ML estimates for real and hypothetical materials.

ML-r2SCAN+rVV10 run on hexagonal ordered La3SbTe1.5S0.5 (P63/mmc) finished: estimated energy band gap = 0.0 eV
ML-DFT (r2SCAN) run on tetragonal gadolinium hafnium oxide Gd8Hf8O27 (P-4m2) finished: estimated energy band gap = 1.1 eV
ML-DFT (r2SCAN) run on tetragonal scandium zirconium nitride ScZrN (I-4m2) finished: estimated energy band gap = 0.0 eV
ML-r2SCANh run on hexagonal lanthanum copper ruthenium oxide La2CuRuO6 (P63/mmc) finished: estimated energy band gap = 1.0 eV